These calculated values have been blurred a little, so none is exact.

Method: approximate HSE06; property: migration energy (E_m) for three-dimensional transport; structure: V_B-mediated Si_B diffusion in zinc-blende boron monoarsenide (F-43m, no. 216, 2- charge state); value: 3.9 eV.
The entry for Sb migration by the interstitial mechanism in YF3 (Pnma, orthorhombic, charge +3) records the approximate r2SCAN [0 1 0] migration barrier as about 1.08 eV.
For Au migration by the interstitial mechanism in HfZrO4 (Pc, ordered ferroelectric, charge +3) (remark: r2SCAN's barrier changed by +0.33 eV from the smaller supercell to the larger, so it may not be converged in the cell's size), we find the approximate HSE06 [1 0 0] migration barrier to be 2.55 eV.
The predicted migration energy (E_m) for three-dimensional transport for Ni migration by the interstitial mechanism in Ge (Fd-3m, diamond-cubic, charge 0), using approximate r2SCAN, is about 0.44 eV.
The table lists the approximate r2SCAN migration energy barrier E_m parallel to the (0 0 1) plane for Sn_i migration in wurtzite aluminium nitride (P63mc, no. 186, 4+ charge state) (remark: r2SCAN's barrier changed by -0.40 eV from the smaller supercell to the larger, so it may not be converged in the cell's size; In r2SCAN a form with the displaced host atom further from the guest, or the host further rearranged, lies up to 0.5 eV below the lowest compact form) as about 2.34 eV.
In the approximate r2SCAN description of Sn_i migration in zinc-blende boron nitride (F-43m, no. 216, 2+ charge state), the migration energy (E_m) for three-dimensional transport is about 6.89 eV.
The value we adopt for the approximate HSE06 migration energy barrier E_m parallel to the (0 0 1) plane of C migration by the vacancy mechanism in LiTaO3 (R3c, rhombohedral, on O's site, paired with a vacancy of O, charge 0) (remark: The lowest form's or the saddle's largest moves, in the smaller cell and then in HSE06, add up to over 0.8 Å, so HSE06's value is less sure) is about 1.70 eV.
The approximate r2SCAN number for the migration energy (E_m) for three-dimensional transport of Sn migration by the interstitial mechanism in C (Fd-3m, diamond-cubic, charge +2) (remark: r2SCAN's barrier changed by -0.55 eV from the smaller supercell to the larger, so it may not be converged in the cell's size; In r2SCAN a form with the displaced host atom further from the guest, or the host further rearranged, lies up to 0.5 eV below the lowest compact form) is about 4.23 eV.
Applied to V_Ta-mediated In_Ta diffusion in rock-salt tantalum(IV) carbide (Fm-3m, no. 225), approximate r2SCAN gives the migration energy (E_m) for three-dimensional transport as 5.5 eV.
